InVSbF6 (space group P3), V migration by the interstitial mechanism, charge: 1, path: the easiest
functional: ML-HSE06 on a learned potential's paths
migration barrier: 1.26 eV

Ag16Ga3Mg3P2Pt6 (space group No. 160), neutral vacancy on the Mg sublattice (VMg), at the Mg-rich extreme
functional: ML-r2SCAN
ΔEf: 1.96 eV

amorphous phosphorus-sulfur (11 at.% P and 89 at.% S)
functional: ML-r2SCAN+D3
remark: a learned potential made the glass
estimated band gap (tail states excluded): 2.49 eV

amorphous Al50Li22P16Si12 oxide
functional: ML-r2SCAN+rVV10
remark: a learned potential made the glass
Young's modulus (Y): 92 GPa

BiScO3(010) (Cc)/InN(10-10) (P63mc)
functional: ML-r2SCAN+rVV10 with HSE06 band edges
valence band offset (film relative to the substrate): -1.01 eV

a-Ti-Zr-Bi-O (cation ratio Ti:Zr:Bi = 44:40:16)
functional: ML-r2SCAN+rVV10
remark: a learned potential made the glass
formation energy per atom: -3.20 eV/atom

amorphous tantalum-silicon-phosphorus-sulfur (62 at.% Ta, 14 at.% Si, 10 at.% P and 14 at.% S)
functional: ML-r2SCAN with HSE06's shift
remark: a learned potential made the glass; this method failed a lab check
estimated Tauc gap: 2.92 eV

MgZn4O5 (space group Imm2)
functional: ML-r2SCANh
low-frequency dielectric constant: 7.7

AlInLi2Te4(110) surface (space group No. 31)
functional: ML-r2SCAN
surface energy γ: 0.23 J/m^2

Li6Mn2N2OS (space group No. 99), F substituting for S (FS)
functional: ML-HSE06
remark: further charges may be stable
charge-state transition level (+/0) referenced to the VBM: 1.43 eV

Ta(110)–monolayer WSi2N4 interface
functional: ML-r2SCAN+rVV10 with HSE06 band edges
remark: this method failed a lab check
φBn: 1.29 eV

K2S2O7 (space group Ibam)
functional: ML-r2SCAN
low-frequency dielectric constant: 5.27